# Approximate values from a learned model (not calculations)

zinc metavanadate (ZnV2O6) (C2/m), nickel dopant on a vanadium site (Ni_{V}), at the chemical potential limit most favorable to the defect
functional: ML-r²SCAN with HSE06 band edges
remark: further charges may be stable
defect formation energy at the valence band maximum (q = +2): 1.51 eV

cadmium tin diphosphide (CdSnP2) (I-42d), interstitial phosphorus (P_{i}), at the chemical potential limit most favorable to the defect
functional: ML-r²SCAN with HSE06 band edges
remark: further charges may be stable
defect formation energy at the valence band maximum (q = +2): 1.96 eV

HfNb3O6 (R-3), nitrogen dopant on an oxygen site (N_{O}), at the chemical potential limit most favorable to the defect
functional: ML-r²SCAN with HSE06 band edges
remark: further charges may be stable
defect formation energy at the valence band maximum (q = +2): 1.58 eV

dimagnesium germanide (Mg2Ge) (Fm-3m), cobalt dopant on a magnesium site (Co_{Mg}), at the chemical potential limit most favorable to the defect
functional: ML-r²SCAN with HSE06 band edges
remark: further charges may be stable
defect formation energy at the valence band maximum (q = +2): 2.25 eV

Aurivillius-phase Bi2W2O9 (Pbcn), nitrogen dopant on an oxygen site (N_{O}), at the chemical potential limit most favorable to the defect
functional: ML-r²SCAN with HSE06 band edges
remark: further charges may be stable
defect formation energy at the valence band maximum (q = +2): 0.47 eV

Li2HgSnTe3S (Cm), tin vacancy defect (Vac_{Sn}), at the chemical potential limit most favorable to the defect
functional: ML-r²SCAN+rVV10 with HSE06 band edges
remark: further charges may be stable
defect formation energy at the valence band maximum (q = +2): 0.74 eV

Ra2V2O7 (C2/m), radium-on-vanadium antisite (Ra_{V}), at the chemical potential limit most favorable to the defect
functional: ML-r²SCAN with HSE06 band edges
remark: further charges may be stable
defect formation energy at the valence band maximum (q = +2): 1.74 eV

ordered MgSn0.5Ge0.5As2 (I-4), tin-on-magnesium antisite (Sn_{Mg}), at the chemical potential limit most favorable to the defect
functional: ML-r²SCAN+rVV10 with HSE06 band edges
remark: further charges may be stable
defect formation energy at the valence band maximum (q = +2): -0.87 eV

Mg2AlAsN4 (Pmn21), Mg vacancy, in the growth that favours it most
functional: ML-r²SCAN with HSE06 band edges
remark: further charges may be stable
defect formation energy at the valence band maximum (q = +2): 4.44 eV

Dy2CaGeO6 (P21/c), calcium vacancy defect (Vac_{Ca}), at the chemical potential limit most favorable to the defect
functional: ML-r²SCAN with HSE06 band edges
remark: further charges may be stable
defect formation energy at the valence band maximum (q = +2): 1.97 eV

Ca2ZrO4 (Pbam), interstitial zirconium (Zr_{i}), at the chemical potential limit most favorable to the defect
functional: ML-r²SCAN with HSE06 band edges
remark: further charges may be stable
defect formation energy at the valence band maximum (q = +2): -3.43 eV

Be4MgTe5 (R3m), tellurium-on-magnesium antisite (Te_{Mg}), at the chemical potential limit most favorable to the defect
functional: ML-r²SCAN+rVV10 with HSE06 band edges
remark: further charges may be stable
defect formation energy at the valence band maximum (q = +2): 1.07 eV